{"formula": "monoclinic Tl₂Rh₄Se₉ (thallium rhodium selenide)", "sg": "C2/m", "xc": "ML-r2SCAN", "effective mass (holes) [m_0]": 1.20}
{"formula": "tetragonal intermetallic TiPtCu₆", "sg": "P4/mmm", "xc": "ML-r2SCAN", "rigidity modulus [GPa]": 60}
{"formula": "Pm3̄n Mo₃Ga(110)/Cmce BaB₂Se₆(001) interface", "xc": "ML-r2SCAN+rVV10", "remark": "this method failed a lab check", "ideal work of separation (W_sep) [J/m²]": 2.71}
{"formula": "Zn2Si5N8", "sg": "P-42m", "case": "(102) surface", "xc": "ML-r2SCAN", "ionization potential [eV]": 5.58}